Rough figures, taken from calculations and perturbed at random

Within approximate HSE06, the O_N–V_N complex with charge +2 in AlN in P63mc (wurtzite) (remark: The guest and the vacancy have formal charges of one sign, so they may repel, and be kept together only by the definition) is found to have a migration barrier (within the (0 0 1) plane) of 4.63 eV. Within approximate HSE06, the Ga_Zn-N_O pair in InGaZnO4 in P2/m (an ordered alloy) is found to have a distance of the +1/0 level below the conduction band of 1.38 eV. A complex of Mg on the Ga site and Zn substituting for Ga in wurtzite GaN in P63mc was studied in approximate HSE06, where its binding energy in the neutral charge state equals 0.72 eV. Fluorine substituting for oxygen beside aluminum substituting for lanthanum in hexagonal La2O3 in P-3m1 was studied in approximate HSE06, where its reaction energy gain for Al_La(0) + F_O(+1) → Al_La–F_O(+1) equals 0.37 eV. The nearest-neighbour configuration of Al on the Si sublattice and the Al-on-Si substitution in α-quartz SiO2 was studied in approximate HSE06, where its E_C − ε(-1/-2) equals 4.71 eV. A complex of O occupying one As site and the As monovacancy at nearest-neighbour separation in zinc-blende GaAs was studied in approximate HSE06 (remark: the host may rearrange around O_As–v_As(0); O_As–v_As(-2) can rearrange into a lower defect; the host may rearrange around O_As–v_As(-2); O_As–v_As can rearrange into a lower defect), where its ε(0/-2) − E_V equals 1.52 eV. The Nb-on-Sn substitution and a vacant Sn site on neighbouring sites in rutile SnO2 in P42/mnm was studied in approximate HSE06 (remark: Nb_Sn–v_Sn can rearrange into a lower defect; v_Sn(-4) may not be converged; v_Sn can rearrange into a lower defect), where its defect-pair binding energy for Nb_Sn(+1) + v_Sn(-4) → Nb_Sn–v_Sn(-3) equals 3.19 eV. The first-neighbour pair formed by interstitial C and the S_C substitutional defect in 4H-SiC was studied in approximate HSE06 (remark: S_C–C_i(+3) is lower with its parts further apart; the host may rearrange around S_C–C_i(+3); S_C–C_i(+2) is lower with its parts further apart), where its (+3/+2) level measured from the valence band maximum equals 0.61 eV. The nearest-neighbour configuration of a vacancy on the Be sublattice and Li occupying one Be site in wurtzite BeO was studied in approximate HSE06 (remark: Li_Be–v_Be can rearrange into a lower defect), where its charge-conserving binding energy for Li_Be(-1) + v_Be(-1) → Li_Be–v_Be(-2) equals -0.11 eV. The Sn_In-V_In complex in zinc-blende InP was studied in approximate HSE06 (remark: Sn_In–v_In can rearrange into a lower defect; v_In can rearrange into a lower defect), where its defect-pair binding energy for Sn_In(+1) + v_In(-2) → Sn_In–v_In(-1) equals 1.08 eV. Within approximate HSE06, Al substituting for Hf next to a Ti atom occupying a Hf site in HfO2 in Pca21 is found to have a binding energy for all-neutral constituents of -0.27 eV. The F_O-N_O pair in bixbyite In2O3 was studied in approximate HSE06, where its fixed-charge binding energy (q = +2) equals -0.01 eV. Within approximate HSE06, the Y-on-Zr substitution directly beside Y at a site normally held by Zr in monoclinic ZrO2 (remark: the host may rearrange around Y_Zr–Y_Zr(+2); the host may rearrange around Y_Zr(+1)) is found to have a stabilization energy of the pair in Y_Zr(+1) + Y_Zr(+1) → Y_Zr–Y_Zr(+2) of 1.34 eV. Mg substituting for Ti next to one Nb atom in place of a host Ti atom in rutile TiO2 in P42/mnm was studied in approximate HSE06 (remark: sensitive to the host's soft mode), where its binding energy (positive if they attract) (Fermi level at mid-gap) equals -0.24 eV. Within approximate HSE06, a complex of Be at a B site and a V_B vacancy in h-BN in P63/mmc (remark: Be_B–v_B(-3) may not be converged; Be_B–v_B can rearrange into a lower defect; v_B can rearrange into a lower defect) is found to have an energy released by the reaction Be_B(-1) + v_B(-2) → Be_B–v_B(-3) of -1.09 eV. Al on Si's site next to Al on Si's site in zircon (ZrSiO4) was studied in approximate HSE06 (remark: the host may rearrange around Al_Si–Al_Si(+1)), where its complex binding energy, Al_Si(0) + Al_Si(+1) → Al_Si–Al_Si(+1) equals 1.21 eV. Within approximate r2SCAN, Ti(i)(+2) in WS2 (bulk 2H, unpaired electrons: 2) (remark: r2SCAN's barrier changed by -0.15 eV from the smaller supercell to the larger, so it may not be converged in the cell's size) is found to have a kinetic barrier to long-range diffusion (within the (0 0 1) plane) of 1.06 eV. Within approximate HSE06, a nearest-neighbor pair of F in place of one O atom and substitutional Cl on the O sublattice in α-Al2O3 is found to have a 0/-2 level, VBM-referenced of 7.63 eV. Within approximate HSE06, a nearest-neighbor pair of interstitial H and Te on the Sb site in GaSb-I (remark: the host may rearrange around Te_Sb–H_i(0); the host may rearrange around H_i(-1)) is found to have a pair binding energy for a Fermi level at the conduction band's bottom of 0.85 eV. A complex of B replacing a Si atom and Ga replacing a Si atom in zinc-blende SiGe in F-43m (an ordered alloy) was studied in approximate HSE06 (remark: B_Si–Ga_Si(-2) can rearrange into a lower defect; B_Si(-1) can rearrange into a lower defect), where its binding energy evaluated at the valence band's top equals -0.23 eV. C in place of one Si atom beside B replacing a Si atom in β-Si3N4 was studied in approximate HSE06, where its binding energy (positive if they attract) (B_Si(0) + C_Si(0) → B_Si–C_Si(0)) equals 0.85 eV. The 0 state of Fe interstitial in BAs in F-43m (zinc-blende, unpaired electrons: 2) was studied in approximate r2SCAN, where its migration energy (in all three dimensions) equals 2.28 eV. Within approximate HSE06, substitutional Bi on the Si sublattice beside Au in place of one Si atom in c-Si is found to have a +1/0 level relative to the VBM of 0.52 eV. A nearest-neighbor pair of a H interstitial and substitutional Ag on the Zn sublattice in zinc-blende ZnS was studied in approximate HSE06, where its pair binding energy for a Fermi level at the valence band's top equals 0.35 eV.